Rough figures, taken from calculations and perturbed at random

compound	symmetry	case	functional	remark	result
o-HfO2	Pca21	substitutional La on the Hf site and Mg at a site normally held by Hf side by side	approximate HSE06	the host may rearrange around Mg_Hf(0)	binding energy (attraction positive) for La_Hf(-1) + Mg_Hf(0) → La_Hf–Mg_Hf(-1) 1.02 eV
3C-SiC	-	Pt_i in the 0 charge state	approximate r2SCAN	-	activation energy for migration (in all three dimensions) 2.14 eV
β-Ga2O3	C2/m	one Li atom in place of a host Ga atom with a single Li atom replacing Ga as its nearest neighbour	approximate HSE06	-	binding energy (positive if they attract) (Li_Ga(0) + Li_Ga(0) → Li_Ga–Li_Ga(0)) 1.95 eV
monoclinic ZrO2	-	Si on the Zr site paired with Y on the Zr site	approximate HSE06	-	neutral binding energy 0.52 eV